Output of a DFT surrogate for possibly hypothetical materials (not calculations).

With ML-r2SCAN with hybrid band edges, we obtain for amorphous Zr0.6Sc0.4O1.8 on GaN (remark: a learned potential made the glass; this method failed a lab check) a conduction-edge offset (barrier for electrons) of 1.47 eV.
Calculations on the interface between a-Zn₀.₉Hf₀.₁O₁.₁ and 1L-MoS₂ with ML-r2SCAN with hybrid band edges (remark: a learned potential made the glass; this method failed a lab check) yield a conduction-edge offset (barrier for electrons) of 0.78 eV.
With ML-r2SCAN with hybrid band edges, we obtain for the interface between a-TiO₁.₇₁N₀.₁₉ and GaAs (remark: a learned potential made the glass; this method failed a lab check) a conduction-edge offset (barrier for electrons) of 0.42 eV.
Calculations on amorphous Lu0.9Sc0.1O1.5 on 4H-SiC with ML-r2SCAN with hybrid band edges (remark: a learned potential made the glass; this method failed a lab check) yield a conduction-edge offset (barrier for electrons) of 0.02 eV.
Calculations on the interface between a-La₀.₆Al₀.₄O₁.₂₉N₀.₁₄ and 4H-SiC with ML-r2SCAN with hybrid band edges (remark: a learned potential made the glass; this method failed a lab check) yield a conduction-edge offset (barrier for electrons) of 0.57 eV.
Calculations on amorphous Er2Si2O7 on Si3Ge with ML-r2SCAN with hybrid band edges (remark: a learned potential made the glass; this method failed a lab check; 4f levels left out) yield a conduction-edge offset (barrier for electrons) of 2.48 eV.
With ML-r2SCAN with hybrid band edges, we obtain for the interface between a-Sc₀.₅Si₀.₅O₁.₅N₀.₁₇ and 4H-SiC (remark: a learned potential made the glass; this method failed a lab check) a conduction-edge offset (barrier for electrons) of 1.65 eV.
Calculations on the interface between a-Ga₀.₈Si₀.₂O₁.₆ and 1L-WSe₂ with ML-r2SCAN with hybrid band edges (remark: a learned potential made the glass; this method failed a lab check) yield a conduction-edge offset (barrier for electrons) of -0.32 eV.
Calculations on the interface between a-GaLuO₃ and GaN with ML-r2SCAN with hybrid band edges (remark: a learned potential made the glass; this method failed a lab check) yield a conduction-edge offset (barrier for electrons) of 0.92 eV.
With ML-r2SCAN with hybrid band edges, we obtain for the interface between a-Ca₂Sm₂O₅ and 4H-SiC (remark: a learned potential made the glass; this method failed a lab check; 4f levels left out) a conduction-edge offset (barrier for electrons) of -0.47 eV.
Calculations on the interface between a-Si₀.₇Al₀.₃O₁.₈₅ and GaN with ML-r2SCAN with hybrid band edges (remark: a learned potential made the glass; this method failed a lab check) yield a conduction-edge offset (barrier for electrons) of 3.93 eV.
Calculations on the interface between a-Ca₀.₆Zr₀.₄O₁.₄ and 4H-SiC with ML-r2SCAN with hybrid band edges (remark: a learned potential made the glass; this method failed a lab check) yield a conduction-edge offset (barrier for electrons) of 0.00 eV.